About these data: all values are estimated by a machine-learned model of the named method and are neither calculated nor measured. Some random noise has been added.

Evaluating the work of separation for the Al(111)/HfC(110) (rock salt type) junction incorporating 3.3 atoms of S per square nanometre (remark: not checked against measurements) with estimated r²SCAN gives 2.6 J m-2.
Note that the estimated r2SCAN+rVV10 work of adhesion (energy per area to part the interface into relaxed surfaces, leaving the impurity where the energy is lower) for the K(110)/Si-terminated La2SiO5(010) (X1 oxyorthosilicate type) interface with P at an areal density of 4.8 nm^-2 (remark: this method failed a lab check: a work of adhesion's change between two substrates) is 0.61 J m-2.
Estimated r2SCAN+rVV10 | a layer of Ir(111) on a substrate of RuB2(110) (ruthenium diboride type) with F impurities at 7.6e14 cm⁻² sandwiched between them (remark: this method has passed no lab check, and failed one on pairs that react) | work of separation (relaxed separated slabs minus the joined interface, per unit area, with the impurity on its preferred side) | about 0.18 J m-2
[estimated r²SCAN] The work of separation (relaxed separated slabs minus the joined interface, per unit area, with the impurity on its preferred side) for Na(110)/Ti-terminated Ti5Si3(10-11) (Mn5Si3 type) with a sheet density of 9.8e14 C atoms per cm² between film and substrate (remark: not checked against measurements) is 1.20 J m-2.
